Estimates only: a machine-learned model predicted what each named method would give, and no value below is a calculation or measurement. Some random noise has been added.

The short answer is that the estimated r2SCAN+rVV10 film-substrate work of separation (including relaxation, with the impurity remaining on the surface where it is more stable) for the In(101)/Hf-ended SrHfO3(101) (orthorhombic perovskite structure) junction incorporating O at an areal density of 3.0 nm^-2 (remark: this method failed a lab check: a work of adhesion's change between two substrates) is about 1.4 J/m².
For the bulk-to-interface segregation energy for an extra Au atom between lattice sites at the interface of Si(001) with an overlayer of Y5Ge3 (Mn5Si3 type) (remark: an idealized interface), the estimated r2SCAN value is -4.3 eV.
For the work of adhesion (energy per area to part the interface into relaxed surfaces, leaving the impurity where the energy is lower) of rock salt-type HfN(001) coated with Sn(100), with 2.7e14 atoms/cm² of F at the boundary (remark: this method has passed no lab check, and failed one on pairs that react), estimated r2SCAN+rVV10 yields 1.2 J/m².
Result for Ni(111) on TaN(001) (rock salt structure) with Si at a coverage of 2/3 ML between them (remark: not checked against measurements), estimated r2SCAN level, relaxed work of separation (cost per unit area of detaching the film, with the impurity on the more favourable face): 2.2 J/m².
We report the estimated r2SCAN+rVV10 relaxed film-substrate work of separation for the Pt(001)/rutile-type RuO2(101) stack with a sheet density of 8.2e14 F atoms per cm² between the layers (remark: this method has passed no lab check, and failed one on pairs that react) as 1.6 J/m2.
Evaluating the association energy (energy released on pairing, with all species neutral) for a complex of an empty S lattice site and P at a site normally held by S at nearest-neighbour separation in ZnS (F-43m) with estimated HSE06 gives 2.71 eV.
Density functional theory with estimated r2SCAN puts the dopant segregation energy (best interface site relative to the semiconductor interior, negative if the interface is preferred) for substitutional As in the interfacial region of Pt2Si (ThH2 type)/Si(111) (remark: an idealized interface) at -0.4 eV.
